# Approximate values from a learned model for possibly hypothetical materials (not simulated directly)

## CGeIn8Re (space group C2/m)
ML-r²SCAN results
E_f: 0.11 eV/atom

## Hf2MgN4Ta (space group P4/mmm)
ML-r²SCAN results
shear modulus μ: 189 GPa